{"compound": "AlAu3La2", "space_group": "C2/m, #12", "method": "ML-r²SCAN", "interband ε2 (0.5 eV)": 86}
{"compound": "Br8Na6Sr", "space_group": "Fm-3m, #225", "method": "ML-r2SCAN+rVV10", "electron density of states mass [m_e]": 0.33}